Machine-learning estimates, not calculations

hexagonal GeO2, Li on Ge's site next to N on O's site
functional: ML-estimated HSE06
stabilization energy of the pair in Li_Ge(+1) + N_O(0) → Li_Ge–N_O(+1): 4.03 eV

diamond (C), As substituting for C directly beside interstitial F
functional: ML-estimated HSE06
defect-pair binding energy for As_C(+1) + F_i(-1) → As_C–F_i(0): 0.89 eV

bulk 2H-WS2, nearest-neighbor pair of chlorine substituting for sulfur and boron in place of one tungsten atom
functional: estimated HSE06
binding energy (positive if they attract) (B_W(-1) + Cl_S(+1) → B_W–Cl_S(0)): 1.16 eV

4H-SiC, complex of O substituting for Si and Sc on the Si site
functional: ML-HSE06
reaction energy gain for O_Si(+1) + Sc_Si(-1) → O_Si–Sc_Si(0): 1.32 eV

monoclinic ZrO2, first-neighbour pair formed by the In_Zr substitutional defect and substitutional Mg on the Zr site
functional: ML-predicted HSE06
energy lowering upon pairing, In_Zr(0) + Mg_Zr(+1) → In_Zr–Mg_Zr(+1): 0.79 eV

α-quartz SiO2, tin in place of one silicon atom next to tin replacing a silicon atom
functional: ML-HSE06
energy lowering upon pairing, Sn_Si(-1) + Sn_Si(0) → Sn_Si–Sn_Si(-1): 0.13 eV

zinc-blende InP, extra, interstitial K atom beside interstitial H
functional: ML-HSE06
binding energy of the neutral pair: 0.72 eV

diamond-cubic Ge (Fd-3m), complex of a B atom occupying a Ge site and a Ni_i interstitial
functional: ML-HSE06
complex binding energy with E_F at the conduction band's bottom: 0.18 eV

bulk 2H-MoS2, C_S-Sr_Mo pair
functional: surrogate HSE06
binding energy (attraction positive) for C_S(0) + Sr_Mo(0) + h⁺ → C_S–Sr_Mo(+1): 1.58 eV

HfZrO4 (Pc), W on Hf's site next to a vacancy of O, an ordered alloy
functional: ML-estimated HSE06
fixed-charge binding energy for W_Hf(+1) + v_O(+2) → W_Hf–v_O(+3): 0.13 eV

wurtzite AlN (P63mc), complex of a silver atom occupying an aluminum site and a manganese atom at an interstitial site
functional: ML-estimated HSE06
binding energy (positive if they attract) (Ag_Al(-2) + Mn_i(+1) → Ag_Al–Mn_i(-1)): 1.9 eV

diamond cubic Si (Fd-3m), nearest-neighbour configuration of the Ag-on-Si substitution and the Li interstitial
functional: surrogate HSE06
binding energy (positive if they attract) (Ag_Si(0) + Li_i(+1) → Ag_Si–Li_i(+1)): 0.42 eV